Neural-network predictions for possibly hypothetical materials

ML-r²SCAN+rVV10 gives SrPd₂ (110)/TiN (100) (remark: this method failed a lab check) an ideal work of separation of 1.69 J/m2.

ML-r²SCAN+rVV10 gives YPt₃ (110)/4H SiC (101̄0) (remark: this method failed a lab check) an ideal work of separation of 3.75 J/m2.

ML-r²SCAN+rVV10 predicts that BaAl₂O₄ (0001)/RuSe₂ (100), coincidence cell 2 (remark: this method failed a lab check) has an ideal work of separation of 0.77 J/m2.

ML-r²SCAN+rVV10 gives Bi₂Al₄O₉ (100)/CdTe (110) (remark: this method failed a lab check) an ideal work of separation of 0.30 J/m2.

ML-r²SCAN+rVV10 gives hexagonal CdSe (112̄0)/NbTe₂ (201̄) (remark: this method failed a lab check) an ideal work of separation of 0.26 J/m2.

ML-r²SCAN+rVV10 predicts that NbPd₃ (001)/Li₃As (101̄0) (remark: this method failed a lab check) has an ideal work of separation of 1.62 J/m2.

ML-r²SCAN+rVV10 predicts that Fm-3m Ir(111) on Pna21 LiB3O5(100) (remark: this method failed a lab check) has an ideal work of separation of 0.67 J/m2.

ML-r²SCAN+rVV10 predicts that Pmmn Ag3Sn(100) on Cmcm Pd3Te2(110) (remark: this method failed a lab check) has an ideal work of separation of 1.72 J/m2.

ML-r²SCAN+rVV10 gives Ti₅Si₃ (101̄0)/UN₂ (110) (remark: this method failed a lab check) an ideal work of separation of 4.33 J/m2.

ML-r²SCAN+rVV10 predicts that I41/amd Mo2N(001) on C2/m As2Te3(100) (remark: this method failed a lab check) has an ideal work of separation of 1.75 J/m2.

ML-r²SCAN+rVV10 predicts that Fd-3m TiW(100) [bcc (100)] on Fdd2 Al2O3(100) (remark: this method failed a lab check) has an ideal work of separation of 1.87 J/m2.

ML-r²SCAN+rVV10 predicts that rhombohedral Al₂O₃ (0001)/ZrS₃ (001) (remark: this method failed a lab check) has an ideal work of separation of 0.43 J/m2.

ML-r²SCAN+rVV10 gives CsO (010)/Na₂HgO₂ (001) (remark: this method failed a lab check) an ideal work of separation of 0.31 J/m2.

ML-r²SCAN+rVV10 predicts that BaPdS₂ (010)/AgCoO₂ (0001) (remark: this method failed a lab check) has an ideal work of separation of 1.45 J/m2.

ML-r²SCAN+rVV10 predicts that ZrSiSe (001)/tetragonal GeO₂ (100) (remark: this method failed a lab check) has an ideal work of separation of 0.28 J/m2.

ML-r²SCAN+rVV10 gives P6/mmm NbB2(0001) on P63mc ZnO(0001)B, fit 2 (remark: this method failed a lab check) an ideal work of separation of 3.76 J/m2.